| Formula | Symmetry | Functional | C12 [GPa] |
|---|---|---|---|
| tetragonal WLuCu | #129 | ML-DFT-r2SCAN | 93 |
| La2GeTe | R-3m | ML-r2SCAN+rVV10 | 29 |
| K2CaMgSb2 | P-4m2 | ML-r2SCAN+rVV10 | 16 |
| Ag5Ga3 | P4/mmm | ML-DFT-r2SCAN | 83 |